# ML estimates for materials that may not exist (not simulated directly)

[ML-r²SCAN] Pd3Ge2 (Fm-3m), (111) face: E_vac − E_F = 4.68 eV
[ML-r²SCAN] Sc3Ag4In (R-3m), (01-15) face: E_vac − E_F = 3.59 eV
[ML-r²SCAN] ZrPdSi (Pnma), (101) surface: E_vac − E_F = 3.60 eV
[ML-r²SCAN] CoCdTe2 (P-3m1), (02-21) face: E_vac − E_F = 4.74 eV
[ML-r²SCAN] Ge2Pt2Ag (Immm), (001) face: E_vac − E_F = 4.32 eV
[ML-r²SCAN] Hf2MoSi2 (P4/mbm), (111) face: E_vac − E_F = 4.30 eV
[ML-GGA-PBEsol] SrCo2Si (P6_3/mmc), (21-30) face: E_vac − E_F = 3.30 eV
[ML-r²SCAN] La2Pt6P (C2/m), (110) face: E_vac − E_F = 3.81 eV
[ML-r2SCAN+rVV10] Sb16Te3 (R-3m), (01-15) face: E_vac − E_F = 4.34 eV
[ML-r²SCAN] Pd5GaP (P4/mmm), (112) face: E_vac − E_F = 4.85 eV
[ML-r²SCAN] MgRh2Al (Fm-3m), (110) face: E_vac − E_F = 4.42 eV
[ML-r²SCAN] PdCrTe3 (R-3), (21-30) face: E_vac − E_F = 5.04 eV